Machine-learning estimates, not calculations

ML-estimated HSE06 predicts that the Si_O-H_i complex in monoclinic HfO2 has a pairing energy (positive if bound) for neutral pair from neutral constituents of 3.45 eV.